Estimated by a model fitted to DFT

Calculations on a pair made of O substituting for Te and Cl substituting for Te in cadmium(II) telluride with surrogate HSE06 hybrid DFT yield a binding energy (positive if they attract) (between neutral defects) of 0.2 eV.

Calculations on Ba on Hf's site next to a vacancy of Hf in monoclinic HfO2 [P21/c] with ML-estimated HSE06 hybrid DFT yield a binding energy (positive if they attract) (Ba_Hf(0) + v_Hf(0) → Ba_Hf–v_Hf(0)) of 2.66 eV.

Calculations on a pair made of W substituting for In and Re substituting for Zn in indium gallium zinc oxide [P2/m] (alloy in an ordered configuration) with estimated HSE06 hybrid DFT yield a binding energy (positive if they attract) (between neutral defects) of 0.02 eV.

Calculations on a pair made of W substituting for Ge and B substituting for Ge in argutite (germanium(IV) oxide) with surrogate HSE06 hybrid DFT yield a binding energy (positive if they attract) (B_Ge(-1) + W_Ge(+2) → B_Ge–W_Ge(+1)) of 1.21 eV.